Estimates, from a fitted model

compound | ML-estimated forbidden gap [electron volts]
Cl1 O16 P3 Sb6 | 3.90
Bi13 Cs9 S24 | 1.31
Al1 As1 Sb1 Sc1 | 0.88
Cd2 Cu1 In1 S4 | 1.59
KCuGa2Se4 | 1.76
PbTe0.3Se0.7 | 0.20
As5 Na6 Tb3 | 0.92
Cu1 Gd1 Nd1 Te3 | 0.83
Cs2Ti0.41Sn0.59Br6 | 2.01
Zn6S5F0.02Cl1.98 | 2.77
Mn2 Na1 S6 Sb1 | 1.39
Br10 K4 O1 Ru2 | 1.11
Mn0.99Be0.01O | 3.81
MgRbCl0.75Br2.25 | 6.67
HgBr1.3Cl0.7 | 3.50
Ag2In2Sn0.6Ge0.4S6 | 2.05
rhombohedral NaDyO1.6Se0.4 [R-3m, no. 166] | 4.27
Cu0.42Bi1.3Zn0.7Se3 | 0.83
Cs2CoTeI8 | 1.49
K2.7Rb0.3BAs2 [C2/c] | 1.93
Li2SnTe0.8Se0.2O6 | 3.96
B2 O7 Sr4 | 5.81
In1.63Ga0.37CuS3.5 | 1.57
Na2 Se4 Sn1 Zn1 | 2.05
Ba0.26Sr1.74ZnWO6 | 3.64
Rb3Sb1.14Bi0.86Cl9 | 2.69
YLi0.1Ag0.9Te2 | 1.24
AgCd2GaTe4 | 1.17
Al0.82As0.18Se | 2.74
Eu0.01Sc0.99PO4 | 7.06
Ga1.86Sn0.14O3 | 4.88
Cs6Pd3Tc2Br6O13 | 1.78